Surrogate-model predictions

According to estimated r2SCAN+rVV10, Pnma Cr3C2(101) on P63/mmc Nb2GaC(0001) has a work of separation of 5.21 J/m².
At the estimated r2SCAN+rVV10 level, the LiZnP(110)/AlF3(10-14) interface shows a work of separation of 0.9 J/m².
According to estimated r2SCAN+rVV10, the Hf(10-10)/ThGe(100) interface has a work of separation of 2.67 J/m².
According to estimated r2SCAN+rVV10, the SiC(111)B [F-43m]/FeAs2(001) interface has a work of separation of 2.85 J/m².
According to estimated r2SCAN+rVV10, the Be2C(111)/Cu2ZnSnS4(100) interface has a work of separation of 0.62 J/m².
According to estimated r2SCAN+rVV10, the Au(110)/Cr3C2(001) interface has a work of separation of 3.18 J/m².
At the estimated r2SCAN+rVV10 level, Pt(111) on LiF(001) (rock salt structure) (remark: this method failed a lab check: a work of adhesion's change between two substrates) shows a work of separation of 0.51 J/m².
According to estimated r2SCAN+rVV10, the Ti3SiC2(0001)/ScSi(001) interface has a work of separation of 3.13 J/m².
According to estimated r2SCAN+rVV10, the Nb3Sn(100)/MnAl(001) interface has a work of separation of 3.84 J/m².
At the estimated r2SCAN+rVV10 level, the NdGa2(0001)/CdCl2(0001) interface (remark: this method failed a lab check: work of separation) shows a work of separation of 1.13 J/m².
According to estimated r2SCAN+rVV10, the SrPd2(100)/Zr5Te4(110) interface has a work of separation of 1.6 J/m².
According to estimated r2SCAN+rVV10, the Pd7Se2(100)/Ir(111) interface has a work of separation of 3.33 J/m².
According to estimated r2SCAN+rVV10, a film of Ga(010) on YTaO4(010) (remark: this method failed a lab check: a work of adhesion's change between two substrates) has a work of separation of 0.66 J/m².
At the estimated r2SCAN+rVV10 level, the ZrB2(11-20)/TiSi2(010) [Cmcm] interface shows a work of separation of 3.81 J/m².
According to estimated r2SCAN+rVV10, the fcc Co(111)/NdSe(100) interface has a work of separation of 2.15 J/m².
At the estimated r2SCAN+rVV10 level, the ZnSnSb2(101)/TlF3(010) interface shows a work of separation of 1.45 J/m².